Machine-learning estimates, not calculations

| crystal | symmetry | case | functional | result |
|---|---|---|---|---|
| 4H-silicon carbide | - | Na–N complex (Naᵢ–N_C) | ML-HSE06 | binding energy (positive if they attract) (N_C(+1) + Na_i(+1) + 2 e⁻ → N_C–Na_i(0)) 0.45 eV |
| IGZO (InGaZnO₄) | P2/m | Mn–Al complex (Mnᵢ–Al_Ga), ordered alloy | ML-predicted HSE06 | binding energy (positive if they attract) (between neutral defects) 0.04 eV |
| monoclinic hafnia | P2₁/c | W–C complex (W_Hf–C_Hf) | ML-estimated HSE06 | binding energy (positive if they attract) (between neutral defects) 0.55 eV |
| wurtzite ZnO | P63mc | Y on Zn's site next to interstitial H | ML-HSE06 | binding energy (positive if they attract) (between neutral defects) -0.24 eV |
| CuAu-type In₀.₅Ga₀.₅As | - | Li–Ba complex (Liᵢ–Ba_Ga), ordered alloy | estimated HSE06 | binding energy (positive if they attract) (Fermi level at mid-gap) 0.52 eV |
| silicon (Si) | - | Mn–Fe complex (Mnᵢ–Feᵢ) | ML-HSE06 | binding energy (positive if they attract) (Fe_i(0) + Mn_i(0) → Fe_i–Mn_i(0)) 0.57 eV |
| monoclinic ZrO2 | P21/c | Al on Zr's site next to interstitial Cl | ML-predicted HSE06 | binding energy (positive if they attract) (Al_Zr(-1) + Cl_i(0) → Al_Zr–Cl_i(-1)) 0.9 eV |
| gallium nitride (GaN) | - | vacancy–Te complex (v_Ga–Te_N) | surrogate HSE06 | binding energy (positive if they attract) (Te_N(+1) + v_Ga(-3) → Te_N–v_Ga(-2)) 3.74 eV |
| rutile germania | - | Sc–P complex (Sc_Ge–P_O) | ML-estimated HSE06 | binding energy (positive if they attract) (P_O(0) + Sc_Ge(-1) → P_O–Sc_Ge(-1)) -0.15 eV |
| α-aluminum oxide | R3̄c | O–C complex (O_Al–C_O) | ML-estimated HSE06 | binding energy (positive if they attract) (C_O(+3) + O_Al(+1) → C_O–O_Al(+4)) 3.6 eV |
| 2H-molybdenum disulphide | P6₃/mmc | W–Ga complex (W_Mo–Ga_Mo) | estimated HSE06 | binding energy (positive if they attract) (Ga_Mo(-3) + W_Mo(0) → Ga_Mo–W_Mo(-3)) -0.18 eV |
| C | Fd-3m | Ag on C's site next to interstitial Mn | ML-estimated HSE06 | binding energy (positive if they attract) (Ag_C(-2) + Mn_i(0) → Ag_C–Mn_i(-2)) 4.89 eV |
| beta-gallium(III) oxide | C2/m | Cr–Ca complex (Crᵢ–Ca_Ga) | estimated HSE06 | binding energy (positive if they attract) (Ca_Ga(0) + Cr_i(+3) → Ca_Ga–Cr_i(+3)) 0.92 eV |
| HfSiO4 | I41/amd | C on Si's site next to Mg on Hf's site | ML-predicted HSE06 | binding energy (positive if they attract) (C_Si(-2) + Mg_Hf(-2) → C_Si–Mg_Hf(-4)) -1.06 eV |
| calcium fluoride (CaF₂) | Fm3̄m | Y–Nb complex (Y_Ca–Nb_Ca) | surrogate HSE06 | binding energy (positive if they attract) (Nb_Ca(-1) + Y_Ca(0) → Nb_Ca–Y_Ca(-1)) 0.99 eV |
| zinc-blende Si₀.₅Ge₀.₅ | F4̄3m | Ni–C complex (Ni_Si–C_Si), ordered alloy | surrogate HSE06 | binding energy (positive if they attract) (Fermi level at the conduction band's bottom) 0.12 eV |